# Properties predicted by machine learning for materials that may not exist

## copper zirconate (CuZrO₃) in R3̄, neutral Cu monovacancy (V_Cu), Cu-rich
ML-r2SCAN results
formation energy E_f: 2.19 eV

## PtAgO in F4̄3m
ML-HSE06 results
estimated energy band gap: 0.00 eV